Surrogate-model predictions

AuSn (0001) [P6$_{3}$/mmc]/Si (110) [Fd$\bar{3}$m] junction
functional: ML-estimated r2SCAN+rVV10
remark: this method failed a lab check: work of separation
work of separation: 2.2 J/m²

Pm-3m AuZn(100) on P-4m2 HgCdTe2(100) [zincblende (110)]
functional: ML-estimated r2SCAN+rVV10
remark: this method failed a lab check: work of separation
work of separation: 1.2 J/m²

Imm2 Cu2GeTe3(010) on R3c BiAlO3(11-20)
functional: ML-estimated r2SCAN+rVV10
remark: this method failed a lab check: work of separation
work of separation: 0.7 J/m²

Pbam Pb3O4(100) on Fm-3m ZrO2(110)
functional: ML-estimated r2SCAN+rVV10
work of separation: 1.1 J/m²

Ir$_{4}$Si$_{5}$ (001) [P2$_{1}$/m]/BaNb$_{4}$O$_{6}$ (001) [P4/mmm] junction
functional: ML-estimated r2SCAN+rVV10
work of separation: 1.7 J/m²

Hf$_{3}$Si$_{2}$ (110) [P4/mbm]/CuBSe$_{2}$ (110) [I$\bar{4}$2d] junction
functional: ML-estimated r2SCAN+rVV10
remark: this method failed a lab check: work of separation
work of separation: 3.1 J/m²

ScAlN$_{2}$ (010) [Pmc2$_{1}$] [wurtzite (10-10)]/Ba$_{2}$CaWO$_{6}$ (112) [I4/m] junction
functional: ML-estimated r2SCAN+rVV10
work of separation: 1.9 J/m²

Nb$_{3}$Ge (111) [Pm$\bar{3}$n]/Pt (111) [Fm$\bar{3}$m] junction
functional: ML-estimated r2SCAN+rVV10
work of separation: 4.9 J/m²